Surrogate-model predictions

fcc Cu(100) on chalcopyrite CaGeN₂(100) / ML-predicted r2SCAN+rVV10 (remark: this method failed a lab check: work of separation) / work of separation per unit area 2.23 J/m²
CsCl-type ErMg(110) on tetragonal AgInS₂(101) / ML-predicted r2SCAN+rVV10 (remark: this method failed a lab check: work of separation) / work of separation per unit area 2.39 J/m²
hexagonal YCu₅(0001) on hexagonal Ru(10-11) / ML-predicted r2SCAN+rVV10 / work of separation per unit area 4.38 J/m²
inverse perovskite Ti₃InN(110) on D8m W₅Si₃(110) / ML-predicted r2SCAN+rVV10 / work of separation per unit area 4.35 J/m²
hexagonal NbAu₂(10-10) on tetragonal Pt₃Ge(112) / ML-predicted r2SCAN+rVV10 / work of separation per unit area 4.68 J/m²
orthorhombic Ti₉Se₂(010) on cementite-type Cr₃C(001) / ML-predicted r2SCAN+rVV10 / work of separation per unit area 3.73 J/m²
Fd-3m HfMo2(110) on I-4 ZnAl2Se4(100) / ML-predicted r2SCAN+rVV10 (remark: this method failed a lab check: work of separation) / work of separation per unit area 1.9 J/m²
413 MAX phase AlTi₄N₃(0001) on cubic YMg(111) / ML-predicted r2SCAN+rVV10 / work of separation per unit area 2.51 J/m²
hexagonal MnTe(10-10) on monoclinic YTaO₄(010) / ML-predicted r2SCAN+rVV10 / work of separation per unit area 0.32 J/m²
orthorhombic WTe₂(001) on cubic AgBr(111) / ML-predicted r2SCAN+rVV10 (remark: this method failed a lab check: work of separation) / work of separation per unit area 0.41 J/m²
cubic TaC(100) on cubic LaAlO₃(110) / ML-predicted r2SCAN+rVV10 (remark: this method failed a lab check: work of separation) / work of separation per unit area 1.55 J/m²
tetragonal Hf₃Ge₂(110) on hexagonal Tm(10-11) / ML-predicted r2SCAN+rVV10 / work of separation per unit area 3.26 J/m²
orthorhombic Au₂O₃(110) on rhombohedral Sb₂Te₃(0001) / ML-predicted r2SCAN+rVV10 / work of separation per unit area 1.7 J/m²
cubic ThN(111) on orthorhombic YCuS₂(100) / ML-predicted r2SCAN+rVV10 (remark: this method failed a lab check: work of separation) / work of separation per unit area 1.57 J/m²
cubic CuI(111)B on tetragonal BaSe₃(100) / ML-predicted r2SCAN+rVV10 / work of separation per unit area 0.38 J/m²
α-Ga(111) on NaCl-type KI(110) / ML-predicted r2SCAN+rVV10 (remark: this method failed a lab check: work of separation) / work of separation per unit area 0.38 J/m²
tetragonal Zr₂Si(101) on rhombohedral Ti₅Al₂C₃(0001) / ML-predicted r2SCAN+rVV10 / work of separation per unit area 3.45 J/m²
Ti(0001) on BeAl₂O₄(100) (olivine type) / ML-predicted r2SCAN+rVV10 (remark: this method failed a lab check: a work of adhesion's change between two substrates) / interface separation energy 2.39 J/m²
cubic HfN(100) on cubic GaSb(110) / ML-predicted r2SCAN+rVV10 (remark: this method failed a lab check: work of separation) / work of separation per unit area 1.41 J/m²
I4/mmm Gd2BiO2(101) on C2/m Hf2Te(001) / ML-predicted r2SCAN+rVV10 / work of separation per unit area 1.19 J/m²
cubic Ni₃Ge(110) on rhombohedral Ni₃S₂(01-12) / ML-predicted r2SCAN+rVV10 / work of separation per unit area 3.36 J/m²
cubic FeNi₃(100) on orthorhombic SrGd₂O₄(001) / ML-predicted r2SCAN+rVV10 (remark: this method failed a lab check: work of separation) / work of separation per unit area 1.56 J/m²
P63/mmc Re(0001) on Pm-3m SrTl(100) / ML-predicted r2SCAN+rVV10 / work of separation per unit area 2.32 J/m²
P-4m2 InGaSb2(100) [zincblende (110)] on Pm-3m Sr3BiN(110) / ML-predicted r2SCAN+rVV10 / work of separation per unit area 0.84 J/m²
CuAu-type NbIr(100) on trigonal BaMg₂Bi₂(10-11) / ML-predicted r2SCAN+rVV10 (remark: this method failed a lab check: work of separation) / work of separation per unit area 2.19 J/m²
hexagonal NbN(10-10) on monoclinic CaGa₄O₇(100) / ML-predicted r2SCAN+rVV10 (remark: this method failed a lab check: work of separation) / work of separation per unit area 1.63 J/m²
P-6m2 LiPd(0001) on P63/mcm Hf5Al3N(10-10) / ML-predicted r2SCAN+rVV10 / work of separation per unit area 3.83 J/m²
cubic FeNi₃(111) on hexagonal V₂AlC(0001) / ML-predicted r2SCAN+rVV10 / work of separation per unit area 5.45 J/m²
Im-3m Na(110) on P63/mcm Y5Si3(10-10) / ML-predicted r2SCAN+rVV10 / work of separation per unit area 1 J/m²
Pm-3m KZnF3(100) on P4/nmm PrOI(001) / ML-predicted r2SCAN+rVV10 / work of separation per unit area 0.37 J/m²
tetragonal Si₃Ge(210) [diamond structure (310)] on tetragonal AgLaOS(001) / ML-predicted r2SCAN+rVV10 / work of separation per unit area 1.65 J/m²
orthorhombic YSi(010) on TaN(10-10) (P-6m2) / ML-predicted r2SCAN+rVV10 / work of separation per unit area 2.23 J/m²